1. Mn₃Ir₃Pd₂ [P4mm]: ML-r2SCAN (remark: probably metallic, and in good metals electrons carry most of the heat) minimum lattice thermal conductivity 0.96 W/(m K)
2. Sr6RhFe [Amm2]: ML-r2SCAN+rVV10 (remark: probably metallic, and in good metals electrons carry most of the heat) minimum lattice thermal conductivity 0.286 W/(m K)
3. ScAl₃Cr₄Fe₈ [R3m]: ML-r2SCAN (remark: probably metallic, and in good metals electrons carry most of the heat) minimum lattice thermal conductivity 1.25 W/(m K)
4. Sr3Lu2O5Te [P4/mmm]: ML-r2SCAN minimum lattice thermal conductivity 0.760 W/(m K)
5. Ni₈Sb₇HO₁₆ [Cm]: ML-r2SCAN+rVV10 minimum lattice thermal conductivity 0.88 W/(m K)
6. MgBi₂ [C2/m]: ML-r2SCAN+rVV10 (remark: probably metallic, and in good metals electrons carry most of the heat) minimum lattice thermal conductivity 0.277 W/(m K)
7. CaLa2GeO6 [R-3]: ML-r2SCAN minimum lattice thermal conductivity 1.22 W/(m K)
8. Ra₂Ni₇F₁₈ [P1̄]: ML-r2SCAN+U minimum lattice thermal conductivity 1.02 W/(m K)